Calculated results with some random noise added

Within approximate HSE06, a complex of a N_O substitution and substitutional N on the O sublattice in cubic Y2O3 in Ia-3 is found to have a position of the +3/+2 level above the VBM of 1.66 eV.
Diffusing F interstitials in the -1 charge state in SnO (tetragonal) was studied in approximate r2SCAN, where its energy barrier for diffusion (excluding formation) (within the (0 0 1) plane) equals 0.05 eV.
P on Ge's site next to Y on Ge's site in α-quartz GeO2 in P3121 was studied in approximate HSE06 (remark: Y_Ge can rearrange into a lower defect), where its binding energy in the neutral charge state equals 4.46 eV.
Within approximate HSE06, an In atom occupying a Zn site paired with a missing Zn atom in wurtzite ZnO in P63mc is found to have a binding energy with the Fermi level at the conduction band's bottom of 1.07 eV.
Ta migration by the interstitial mechanism in ZnSe in F-43m (zinc-blende, charge +2, unpaired electrons: 3) was studied in approximate HSE06 (remark: If the spin changes on the way, to 1 unpaired electrons, the barrier in r2SCAN could be as low as 1.30 eV), where its energy barrier for diffusion (excluding formation) (in all three dimensions) equals 1.59 eV.
B on Si's site next to interstitial H in diamond cubic Si in Fd-3m was studied in approximate HSE06, where its complex binding energy for total charge 0 equals 0.81 eV.
Within approximate HSE06, a vacancy on the N site beside a C atom occupying a N site in wurtzite AlN is found to have a binding energy (positive if they attract) (between neutral defects) of 3.61 eV.
An extra N atom between lattice sites with a single S atom replacing O as its nearest neighbour in monoclinic HfO2 in P21/c was studied in approximate HSE06 (remark: S_O–N_i(+5) can rearrange into a lower defect; S_O–N_i(+5) may not be converged; S_O–N_i(+3) can rearrange into a lower defect; S_O–N_i can rearrange into a lower defect; a level of S_O–N_i may be missing), where its ε(+5/+3) referenced to the valence band edge equals 1.14 eV.
Vanadium migration by the interstitial mechanism in WSe2 in P63/mmc (bulk 2H, charge +2, unpaired electrons: 3) was studied in approximate hybrid DFT (HSE06) (remark: r2SCAN's barrier changed by -0.15 eV from the smaller supercell to the larger, so it may not be converged in the cell's size; In r2SCAN, at the lowest form or the saddle, the supercell's whole layers have slid past each other by 0.3 Å, which one atom in a real crystal can't cause, so the real barrier may differ), where its migration barrier in the (0 0 1) plane equals 1.36 eV.
Within approximate r2SCAN, interstitially diffusing Co with charge 0 in Hf0.5Zr0.5O2 in hafnia's polar orthorhombic form, with Hf and Zr in alternate (001) planes (unpaired electrons: 1) is found to have a migration energy (along [1 0 0]) of 1.85 eV.
The nearest-neighbour pair of the Ge-on-Si substitution and substitutional Mg on the Si site in α-quartz SiO2 in P3221 was studied in approximate HSE06 (remark: the host may rearrange around Ge_Si–Mg_Si(+2); the host may rearrange around Mg_Si(+1); a lower state of Mg_Si(+1) may be missing), where its complex binding energy for total charge +2 equals 0.86 eV.
Within approximate HSE06, the In vacancy in In0.5Ga0.5As, with In and Ga in alternate (001) planes (the real alloy is mostly random) (remark: v_In can rearrange into a lower defect; at or just beyond a band edge in HSE06) is found to have a transition level above valence band (-2/-3) of 0.92 eV.
Interstitial Sn diffusion in La2O3 in P-3m1 (hexagonal, charge +4) was studied in approximate r2SCAN, where its migration enthalpy (within the (0 0 1) plane) equals 1.58 eV.
The nearest-neighbour configuration of C substituting for As and substitutional Cu on the Ga site in zinc-blende GaAs in F-43m was studied in approximate HSE06, where its binding energy of the -2 complex equals -0.44 eV.
B on Ga's site next to O on N's site in hexagonal GaN was studied in approximate HSE06, where its neutral complex dissociation energy equals 1.02 eV.
A Ge atom occupying a Ga site paired with a Ga vacancy in β-Ga2O3 was studied in approximate HSE06 (remark: the host may rearrange around Ge_Ga–v_Ga(+1)), where its transition level above valence band (+1/0) equals 0.59 eV.
Hf in place of one Zr atom beside Al in place of one Zr atom in monoclinic ZrO2 in P21/c was studied in approximate HSE06 (remark: the host may rearrange around Al_Zr–Hf_Zr(+1)), where its ε(+1/0) referenced to the valence band edge equals 0.98 eV.
H at an interstitial site paired with Nb occupying one Ti site at nearest-neighbour distance in anatase TiO2 in I41/amd was studied in approximate HSE06, where its charge-neutral pair binding energy equals 0.05 eV.
Within approximate HSE06, the C_O-La_Al pair in sapphire (Al2O3) (remark: C_O–La_Al(+4) may not be converged; the host may rearrange around C_O–La_Al(+4); C_O(+4) may not be converged) is found to have a reaction energy gain for C_O(+4) + La_Al(0) → C_O–La_Al(+4) of 2.05 eV.
Sn at a site normally held by Ga immediately neighbouring one Zn atom in place of a host Ga atom in InGaZnO4 in P2/m (an ordered alloy) was studied in approximate HSE06, where its E_B (neutral) equals 2.81 eV.
Ca-site Ga with an adjacent Ca vacancy in the -1 charge state in fluorite CaF2 was studied in approximate r2SCAN, where its kinetic barrier to long-range diffusion (in all three dimensions) equals 2.01 eV.
Pt on Co moving with a neighbouring V_Co in Co in P63/mmc (hcp) was studied in approximate r2SCAN, where its migration enthalpy (in all three dimensions) equals 0.4 eV.
A nearest-neighbor pair of substitutional B on the C sublattice and Al in place of one C atom in diamond was studied in approximate HSE06, where its ε(0/-1) above the valence band maximum equals 2.31 eV.
Within approximate HSE06, the Ga_Mg substitutional defect in the first coordination shell of Ga on the Mg sublattice in MgO in Fm-3m is found to have a fixed-charge binding energy for Ga_Mg(-1) + Ga_Mg(-1) → Ga_Mg–Ga_Mg(-2) of -0.28 eV.